{"formula": "PPt3Ni2", "sg": "Pmmm", "xc": "ML-r²SCAN", "formation energy from the elements [eV/atom]": -0.24}
{"formula": "La3Eu6Ir6PbO23", "sg": "P4/mmm, tetragonal", "xc": "ML-r²SCAN", "formation energy from the elements [eV/atom]": -2.32}
{"formula": "Sc11RhW12O48", "sg": "Imm2, orthorhombic", "xc": "ML-r2SCAN+U", "formation energy from the elements [eV/atom]": -2.79}
{"formula": "NaSn2C6S2", "sg": "P-3m1", "xc": "ML-GGA-PBEsol", "formation energy from the elements [eV/atom]": -0.21}
{"formula": "SrCd(CO3)2", "sg": "Pna21", "xc": "ML-r²SCAN", "formation energy from the elements [eV/atom]": -1.96}
{"formula": "Cs2Sr8Ti", "sg": "P4/nmm, tetragonal", "xc": "ML-r2SCAN+rVV10", "formation energy from the elements [eV/atom]": 0.10}
{"formula": "Sr3Cu4Ge4", "sg": "Immm, orthorhombic", "xc": "ML-r²SCAN", "formation energy from the elements [eV/atom]": -0.41}
{"formula": "Ge13H22O", "sg": "P-1, triclinic", "xc": "ML-r2SCAN+rVV10", "formation energy from the elements [eV/atom]": -0.02}